Estimates, from a fitted model

Columns: ML-estimated atomic volume [Å³]; ML-estimated total thermal conductivity [W/(m K)]; ML-estimated bulk modulus [GPa]
Ho2MnS4 is 23.7, 2.74, 74
CaSn(PO4)2 is 12.52, 3.68, 72
NaLiH4WO6 is 11.04, 1.38, 30.7
hexagonal Cs6PbS4 (space group P63mc, #186) is 39.4, 0.460, 15.9
BaSm6Si3Au6O24F2 is 13.77, 1.70, 131
SrS2O3 is 16.37, 2.14, 47.0
Tm3H3W2S6O30 is 12.50, 2.13, 47.8
Yb2.4Ga5Cu0.6 is 19.40, 18.6, 73